Estimates, from a fitted model

Columns: ML-estimated linear thermal expansion coefficient [10⁻⁶/K]; ML-estimated Debye temperature [K]; ML-estimated bulk modulus [GPa]; ML-estimated average volume per atom [Å³]
Li₅OsC₆: 19 406 58 11.7
CsSiF₅: 31 209 15.5 17.3
YbZrBSe₅: 11 210 52 22
Ba₂NiN₂: 18 239 52 22
TiPd₂Al: 14 256 155 14.9
V₂TeO₆: 11 405 77 12.1
Rb₂Ta₂Ge₃S₃O₁₈: 13 319 34.8 15.4
Pnnm Ga₂GeO₅: 6.8 528 128 12.1